Formula & Functional & Remark & Conduction-band offset ΔE$_{c}$ (barrier for electrons) [eV] \\
\hline
amorphous Be$_{0.6}$Ti$_{0.4}$O$_{1.4}$/Ga$_{2}$AsSb insulator-semiconductor interface & ML-r2SCAN with hybrid band edges & a learned potential made the glass; this method failed a lab check & 1.50 \\
amorphous B$_{0.8}$Si$_{0.2}$O$_{1.6}$/4H-SiC insulator-semiconductor interface & ML-r2SCAN with hybrid band edges & a learned potential made the glass; this method failed a lab check & 3.73 \\